- Sr₃MnNb₂O₉ (space group P3̄m1, No. 164): ML-r²SCAN+U vibrational Helmholtz energy A_vib at 600 K -84 meV atom⁻¹
- CaGa₂Te₂Se₂ (space group Cccm, No. 66): ML-r²SCAN+rVV10 vibrational Helmholtz energy A_vib at 600 K -202 meV atom⁻¹
- AlAsSe₃ (space group R3̄, No. 148): ML-r²SCAN+rVV10 vibrational Helmholtz energy A_vib at 600 K -167 meV atom⁻¹
- HfZr₂Ni₄Bi₂Rh₂ (space group I4̄2m, No. 121): ML-DFT-r2SCAN vibrational Helmholtz energy A_vib at 600 K -164 meV atom⁻¹
- Ag2In2SiS6 (space group Cc): ML-DFT-r2SCAN vibrational Helmholtz energy A_vib at 600 K -156 meV atom⁻¹
- BiAs₂S₄ (space group P4/nnc, No. 126): ML-DFT-r2SCAN vibrational Helmholtz energy A_vib at 600 K -168 meV atom⁻¹
- Fe₃Co₅ (space group Pm3̄n, No. 223): ML-DFT-r2SCAN vibrational Helmholtz energy A_vib at 600 K -103 meV atom⁻¹
- CaPr₂O₄ (space group Pnma, No. 62): ML-DFT-r2SCAN vibrational Helmholtz energy A_vib at 600 K -93 meV atom⁻¹
- ScTaGe12S15O13 (space group P2/c): ML-DFT-r2SCAN vibrational Helmholtz energy A_vib at 600 K -85 meV atom⁻¹
- Ba₈Cu₁₄As₁₆Au (space group P4/mmm, No. 123): ML-DFT-r2SCAN vibrational Helmholtz energy A_vib at 600 K -203 meV atom⁻¹
- Li₂MgSiSe₂Te₂ (space group C2, No. 5): ML-DFT-r2SCAN vibrational Helmholtz energy A_vib at 600 K -152 meV atom⁻¹
- Ca₃SbN (space group P6₃/mmc, No. 194): ML-r²SCAN+rVV10 vibrational Helmholtz energy A_vib at 600 K -129 meV atom⁻¹
- HfScTl₄B₂O₁₂ (space group I4/mmm, No. 139): ML-DFT-r2SCAN vibrational Helmholtz energy A_vib at 600 K -63 meV atom⁻¹
- FeZr₄(VO₄)₆ (space group P1̄, No. 2): ML-DFT-r2SCAN vibrational Helmholtz energy A_vib at 600 K -40 meV atom⁻¹
- PdGaCr₄Se₈ (space group F4̄3m, No. 216): ML-DFT-r2SCAN vibrational Helmholtz energy A_vib at 600 K -150 meV atom⁻¹
- IrNi (space group P4/nmm, No. 129): ML-DFT-r2SCAN vibrational Helmholtz energy A_vib at 600 K -145 meV atom⁻¹